| Formula | Symmetry | Functional | Effective mass of holes [m_e] |
|---|---|---|---|
| DyAsO3 | R3m | ML-r2SCAN meta-GGA | 2.90 |